Predictions of a model fitted to DFT for real and hypothetical materials (not simulated directly)

With ML-HSE06 hybrid DFT, we obtain for Rb2Ag2ZrS4 [P21] an estimated E$_g$ of 3.04 eV.
With ML-HSE06 hybrid DFT, we obtain for Fr2RbIrF6 [Fm-3m] an estimated E$_g$ of 4.64 eV.
With ML-HSEsol, we obtain for Cu$_2$CrI$_4$ [I$\bar{4}$2m, no. 121] an estimated E$_g$ of 1.75 eV.
Calculations on BaH$_2$SiP$_4$O$_{14}$ [P$\bar{1}$, no. 2] with ML-HSEsol yield an estimated E$_g$ of 7.78 eV.
With ML-GW (G0W0@r2SCAN), we obtain for FrF4 [P21/c] an estimated E$_g$ of 5.73 eV.
With ML-HSE06 hybrid DFT, we obtain for SnGe11N16 [Pm] an estimated E$_g$ of 3.22 eV.
Calculations on BeSiO3 [R-3c] with ML-DD-r2SCANH with spin-orbit coupling yield an estimated E$_g$ of 9.75 eV.
With ML-HSE06 hybrid DFT, we obtain for C$_7$H$_{10}$ClN [Pca2$_1$, no. 29] an estimated E$_g$ of 5.06 eV.